Machine-learning estimates for possibly hypothetical materials

triclinic Mg2O6VW (P1) / ML-r2SCAN+U and HSE06 / largest thickness coupling k2: 1.5 %
Li10B14O25Br2 (F23) / ML-DFT (r2SCAN) / largest thickness coupling k2: 0.2 %
orthorhombic Ba2CaP2 (Cmc21) / ML-r2SCAN+rVV10 and r2SCAN / largest thickness coupling k2: 0.7 %
orthorhombic OSeSr2 (Pmn21) / ML-r2SCAN+rVV10 and r2SCAN / largest thickness coupling k2: 4.5 %